# ML estimates for known or invented materials (not calculations)

At the ML-DFT (r2SCAN) level, Sc4MnRu3 (I4/mmm, no. 139) shows a daylight transmittance of a 10 nm film of 29.6 %.